Estimated by a model fitted to DFT

Compound  Method  Remark  W_sep [J m-2]
hexagonal YSi2(10-10)/hexagonal ZnS(10-10) interface  ML-estimated r2SCAN+rVV10  this method failed a lab check: work of separation  0.72
cubic SrO(100)/tetragonal K2PdCl4(001) interface  ML-estimated r2SCAN+rVV10  -  0.46
P63/mmc Er(0001) on P4/mmm NbIr(101)  ML-estimated r2SCAN+rVV10  -  3.67
P63/mmc Zr2InN(0001) on P-62m Pd2Si(10-10)  ML-estimated r2SCAN+rVV10  -  4.26
bct In(110)/hexagonal Zr(10-11) interface  ML-estimated r2SCAN+rVV10  -  2.72
Fm-3m VH2(111) on Fd-3m LuIr2(110)  ML-estimated r2SCAN+rVV10  -  3.41
Pmmn CuTe(001) on Fm-3m PbSe(100)  ML-estimated r2SCAN+rVV10  this method failed a lab check: work of separation  0.31
NaCl-type TbAs(100)/tetragonal MoSi2(101) interface  ML-estimated r2SCAN+rVV10  -  1.72